Compound & Space group & System & Method & Remark & Result \\
\hline
(Al₂O₃)₀.₇₅₄(TeO₂)₀.₂₄₆ glass & - & - & ML-r²SCAN+rVV10 & a learned potential made the glass & average bond distance 1.834 Å \\
Bi₂Si₂O₇ & P2₁/c & - & ML-r2SCAN & - & electronic polarizability volume 17.8 Å³ per formula unit \\
Ti₂ON₂ & P2₁/m & - & ML-r2SCAN & - & ΔHf (incl. SOC) -2.14 eV per atom \\
NbMn₃La₅GeB₄ & P31m & - & ML-r2SCAN & - & Poisson's coefficient ν 0.247 \\
Al₃Rh₂FeTi₂Hf & Amm2 & - & ML-r2SCAN & - & plasma frequency along the direction where it is lowest 1.51 eV \\
Lu₄Be₃O₉(10-11) surface & R32 & from the bulk band edges & ML-HSE06 & - & electron affinity χ 1.12 eV \\
Eu₄RbF₁₀ & I4/mmm & - & ML-r2SCAN & - & net magnetic moment μ 1.836 μB per atom \\
C₁₆H₁₄Cl₂CuAs₄S₂ & P2₁/c & - & ML-r²SCAN+rVV10 shifted to the HSE06 gap & - & refractive index n (λ → ∞) 2.03 \\
Pd₃TaLa₂P₄ & P-4m2 & - & ML-r2SCAN & - & ε″ (interband, 1.5 eV) 17.4 \\
Ca₂Bi₃As₄Pd₉ & Pmmm & - & ML-r²SCAN+rVV10 & - & volume-normalised absorption cross-section of a small spherical particle in water over 400–700 nm 19.2 μm²/μm³ \\
CaRuVO6 & P-31c & - & ML-r²SCAN+U and HSE06 & - & frequency of the strongest IR mode 419 cm-1 \\
UPtNiO₆ & P4₂nm & - & ML-r²SCAN+U & - & electron effective mass in the ab plane 15.1 m_e \\
SmS₂ & C2/m & - & ML-r²SCAN+rVV10 & - & zero-point energy (ZPE) 36.9 meV atom⁻¹ \\
Co₂YGe₂ & I4/mmm & - & ML-r2SCAN & - & longitudinal acoustic velocity 5.52 km s⁻¹ \\
SnLa₆Sb₂F₃ & C2/m & - & ML-r²SCAN+rVV10 & - & Young's modulus of elasticity 80 GPa \\
Rh₉Ag₃V₂Y₄ & P-1 & - & ML-r2SCAN & - & ε″ (interband, 2 eV) 27.2 \\